* AlCa2AgTe4 (space group I-42m), T/K = 300: ML-r2SCAN+rVV10 lattice contribution to thermal conductivity in the isotopically pure limit 0.63 W m⁻¹ K⁻¹
* HgZn3S4 (space group P-43m), temperature: 300: ML-DFT-r2SCAN isotopically pure average lattice thermal conductivity at room temperature (r2SCAN, BTE) 5.0 W m⁻¹ K⁻¹
* OsLuGd6NaO14 (space group P21/m), temperature: 300: ML-DFT-r2SCAN isotopically pure average lattice thermal conductivity at room temperature (r2SCAN, BTE) 2.55 W m⁻¹ K⁻¹
* Mn2V3WP6O24 (space group P1), T/K = 300: ML-r2SCAN+U+rVV10 lattice contribution to thermal conductivity in the isotopically pure limit 2.03 W m⁻¹ K⁻¹